Properties predicted by machine learning for known or invented materials.

When rhombohedral Ag4CeAc3S8 (space group No. 166) is calculated with ML-r2SCAN+rVV10, the electron effective mass m* is 8.4 m_0.

When the (0001) surface of Li3La2Ni4Sb6Pt3 (space group P-3m1) is calculated with ML-r2SCAN meta-GGA, the WF is 3.24 eV.

When Al2SbAs (space group I-42d) (temperature: 300) is calculated with ML-r2SCAN+rVV10, the mean κ_lat at 300 K with no phonon–isotope scattering (r2SCAN phonon BTE) is 45 W/m·K.

When Sc-site Zr in tetragonal ScVO4 (space group No. 141) (growth conditions most conducive to defect formation) is calculated with ML-r2SCAN with HSE06 band edges (remark: further charges may be stable), the formation energy ΔEf with the Fermi level at the center of the bandgap is -0.93 eV.